Task: estimate the ML-r²SCAN result for the (211) surface of Y2InAl [Fm-3m].
Answer: work function 3.4 eV

Q: What does ML-r²SCAN give for the (0 1 0) surface plane of Ba-Co-Sn compound BaCoSn₂ [Cmcm]?
A: The work function is 2.0 eV.

Task: estimate the ML-r2SCAN+rVV10 result for the (10-10) surface of Sr7Zr2Fe7Si8 [R-3m].
Answer: work function 3.0 eV

Q: What does ML-r²SCAN give for the (013) surface of Rh2Al3 [Immm]?
A: The work function is 4.4 eV.